Estimates, from a fitted model

Columns: ML-estimated formation enthalpy [eV per atom]; ML-estimated average atomic volume [Å³]; ML-estimated bulk modulus K [gigapascals]
Mg(PO3)2: -2.73, 11.58, 76
K5Be6B3Cl8O15: -2.21, 16.65, 32.4
CeTe1.48S0.37: -1.69, 29.2, 60
Rb3Tl2Ga3Cl14: -1.61, 30.2, 13.2
Ta7Ru5 [Cmmm]: -0.33, 16.00, 256
PCl5: -0.75, 28.0, 7.5
Cu2C2: 0.48, 11.73, 105
AlCaFGeO4: -3.08, 11.30, 123
Zr4Te2O: -1.51, 21.0, 96
Al2Ni3: -0.55, 11.80, 162
Ba2C(NCl)2: -1.76, 23.3, 41.0
ZrSe: -1.45, 19.92, 118
NbAs3O9: -1.74, 13.95, 32.3
ZnCo6: -0.05, 11.56, 166
CaSr3Sn2: -0.70, 36.3, 30.5
Tb2Se3: -2.11, 24.7, 75
Cs2RbErCl6: -2.50, 35.4, 17.8
RbS2: -0.81, 30.3, 14.1
BTe: -0.04, 21.2, 37.9
ScBr3: -1.99, 30.5, 15.5
Li2P3: -0.53, 17.09, 37.5
Rb2NaYCl6: -2.45, 29.7, 19.8
Zn0.481Fe2.414Ni0.1O4: -1.72, 10.54, 183
Rb6OF4: -2.40, 24.1, 25.7
Be2Ge: -0.09, 12.40, 101
CaF5: -2.05, 14.89, 20.4
Ir3Se8Ti: -0.60, 19.33, 101
Y3Fe5S12: -1.23, 19.79, 63
ScOCl: -3.34, 17.89, 42.5
MgZnCl4: -1.82, 23.9, 21.2
RhGe2: -0.41, 15.90, 151
orthorhombic CrGe2 [Fddd]: -0.05, 14.43, 114